Estimated by a model fitted to DFT

formula  symmetry  system  theory  binding energy (positive if they attract) (Fe_Hf(-1) + v_Zr(-2) → Fe_Hf–v_Zr(-3)) [eV]
ordered Hf0.5Zr0.5O2  Pc, monoclinic  (Fe_Hf + V_Zr) complex, ordered alloy phase  estimated hybrid DFT (HSE06)  0.11